Estimated by a model fitted to DFT

Crystal	System	Theory	Remark	(1+/2+) CTL above the VBM [eV]
baddeleyite (ZrO2)	complex of interstitial oxygen and a fluorine-for-oxygen substitution	estimated HSE06	shallow levels aren't counted	0.73